Surrogate-model predictions for possibly hypothetical materials (not simulated directly)

Compound; Space group; Case; Method; Remark; Result
amorphous (TiO2)0.426(SiO2)0.391(P2O5)0.183; -; -; ML-r2SCAN+rVV10; a learned potential made the glass; Young modulus 65 GPa
Pt2AuGa4; C2/m; -; ML-r2SCAN; -; plasma frequency ω_p 6.3 eV
Cs6Rb4Ac10Hf5S30; Pc; -; ML-r2SCAN+rVV10; -; estimated VBM–CBM gap 2.1 eV
Rb10Te4S; I4/m; neutral missing S atom (VS), S-rich; ML-r2SCAN+rVV10; -; formation energy E_f 4.2 eV